amorphous Si36K36Na20Zr8 oxide / ML-r2SCAN with HSE06's shift (remark: a learned potential made the glass; this method failed a lab check) / estimated optical gap E$_{opt}$ from Tauc extrapolation: 5.29 eV
amorphous Hf96Y4 oxide / ML-r2SCAN with HSE06's shift (remark: a learned potential made the glass; this method failed a lab check) / estimated optical gap E$_{opt}$ from Tauc extrapolation: 5.47 eV
amorphous Al$_{0.62}$Nb$_{0.38}$O$_{1.88}$ / ML-r2SCAN with HSE06's shift (remark: a learned potential made the glass; this method failed a lab check) / estimated optical gap E$_{opt}$ from Tauc extrapolation: 4.38 eV
amorphous As$_{0.32}$Te$_{0.24}$Se$_{0.44}$ / ML-r2SCAN with HSE06's shift (remark: a learned potential made the glass; this method failed a lab check) / estimated optical gap E$_{opt}$ from Tauc extrapolation: 1.10 eV
amorphous Al41B33Nb26 oxide / ML-r2SCAN with HSE06's shift (remark: a learned potential made the glass; this method failed a lab check) / estimated optical gap E$_{opt}$ from Tauc extrapolation: 4.47 eV
amorphous Si72La12Y9Ti7 oxide / ML-r2SCAN with HSE06's shift (remark: a learned potential made the glass; this method failed a lab check) / estimated optical gap E$_{opt}$ from Tauc extrapolation: 4.96 eV
amorphous Bi$_{0.73}$Ga$_{0.27}$O$_{1.5}$ / ML-r2SCAN with HSE06's shift (remark: a learned potential made the glass; this method failed a lab check) / estimated optical gap E$_{opt}$ from Tauc extrapolation: 3.16 eV
amorphous Si75Cr25 oxynitride with 64% N / ML-r2SCAN with HSE06's shift (remark: a learned potential made the glass; this method failed a lab check) / estimated optical gap E$_{opt}$ from Tauc extrapolation: 3.58 eV